Machine-learning estimates, not calculations

Q: What does ML-predicted HSE06 give for the Ba_Zr-Cr_i pair in Hf0.5Zr0.5O2 in hafnia's polar orthorhombic form, with Hf and Zr in alternate (001) planes (remark: shallow levels aren't counted)?
A: The E(+2/+1) − E_VBM is 1.53 eV.

Task: estimate the ML-HSE06 result for Be on In's site next to O on P's site in zinc-blende InP (F-43m).
Answer: binding energy with the Fermi level at the valence band's top 0.7 eV

Q: What does estimated HSE06 give for Cu on the Ga site paired with Fe in place of one Ga atom in wurtzite GaN (P63mc) (remark: shallow levels aren't counted)?
A: The CBM-referenced depth of ε(-1/-2) is 1.26 eV.

Q: What does ML-estimated HSE06 give for W replacing a Ti atom paired with interstitial N in anatase TiO2 (I41/amd)?
A: The binding energy associated with W_Ti(+2) + N_i(+5) → W_Ti–N_i(+7) is -1 eV.